Compound  Space group  Functional  B0 [GPa]
As7 Cl3  P-3, no. 147  ML-r²SCAN+rVV10  19.7
Cl2 O2 Sc1 V1  Pmm2, no. 25  ML-r²SCAN+U  35.3
B2 C2 Li1 Na1  P6_3/mmc, no. 194  ML-r2SCAN  148
Hf3 O1 Si1  Cmcm, no. 63  ML-r2SCAN  179
Ir2 Nb3 W2  R-3m, no. 166  ML-r2SCAN  269
Al1 In2 Si3 Sr1 Zn2  Cmcm, no. 63  ML-LDA  67
K1 Np3 O9  Pm, no. 6  ML-r2SCAN  72
Co1 Ge3 Zr3  C2/m, no. 12  ML-r2SCAN  144
Ca1 Ge9 Si5 Sr13  P31m, no. 157  ML-r2SCAN  41.7
F4 La2 Se2 Zn1  Immm, no. 71  ML-r2SCAN  84
Mg15O14  P4/mmm  ML-r2SCAN  146
Al18 Ca2 Mn3 Ru13 Zr12  P4/mmm, no. 123  ML-r2SCAN  127
Cr1 Fe11 Mo1 Ta11  Pmmm, no. 47  ML-r2SCAN  214
Co2 Cr1 O8 Sn1  P2_1/m, no. 11  ML-r²SCAN+U  136
O1 S3 Sn1 Sr3  P4/mmm, no. 123  ML-r²SCAN+rVV10  58
Ca1 O6 Sn1 Ti2  Pmc2_1, no. 26  ML-r²SCAN+rVV10  113
Hf1 Nb1 O16 Sm1 Ti1 Zr4  P1, no. 1  ML-r2SCAN  178
Ca1 P1 S1 Y1  R3m, no. 160  ML-r²SCAN+rVV10  72
MoN4  C2/c  ML-r2SCAN  67
Pt2HgAsP  Cmc21  ML-r²SCAN+rVV10  135
Cu3 Fe2 In2 Pd12  P4/mmm, no. 123  ML-r2SCAN  169
Hf2GaSn2  P4/mbm  ML-r2SCAN  98
Al4 Ba2 Pt3 Zn1  R32, no. 155  ML-r2SCAN  80
O5 Y2 Zr1  Pnma, no. 62  ML-r2SCAN  176